Machine-learning estimates, not calculations

We ran surrogate r2SCAN+rVV10 on P63/mmc Ti3AlC2(0001) on P-3m1 La2O2S(0001) (remark: this method failed a lab check: work of separation) and found that its work of separation W_sep is 2 J m-2. When Pnma HfSi (001) with a Pm-3m LaCd (100) overlayer is calculated with surrogate r2SCAN+rVV10, the work of separation W_sep is 2.2 J m-2. We ran surrogate r2SCAN+rVV10 on 4H SiC(10-10) on Fm-3m NaI(100) and found that its work of separation W_sep is 0.5 J m-2. When C2/m TiO (001) with a Fm-3m Pt (100) overlayer is calculated with surrogate r2SCAN+rVV10, the work of separation W_sep is 4.4 J m-2. When P-4m2 AlInAs2 (100) [zincblende (110)] with a Fm-3m YSe (100) overlayer is calculated with surrogate r2SCAN+rVV10 (remark: this method failed a lab check: work of separation), the work of separation W_sep is 1.1 J m-2. When NaF (110) with a CoAl (110) overlayer is calculated with surrogate r2SCAN+rVV10 (remark: this method failed a lab check: a work of adhesion's change between two substrates), the work of separation W_sep is 0.6 J m-2. We ran surrogate r2SCAN+rVV10 on Pm-3m ScRh3 (111) with an Im-3m Cr (111) overlayer and found that its work of separation W_sep is 4 J m-2. We ran surrogate r2SCAN+rVV10 on P6/mmm TiB2(10-12) on Pa-3 RuSe2(100) (remark: this method failed a lab check: work of separation) and found that its work of separation W_sep is 2.8 J m-2.